the ZrC/BP(001) contact was studied in ML-r²SCAN, where its interface energy equals 1.1 J/m². the GdB2/AlGaN2(000-1) contact was studied in ML-r²SCAN, where its interface energy equals -0.1 J/m². the Ti3SiC2/diamond(110) contact was studied in ML-r²SCAN, where its interface energy equals 1.3 J/m². the NbH2/O-terminated diamond(110) contact was studied in ML-r²SCAN, where its interface energy equals -2.5 J/m².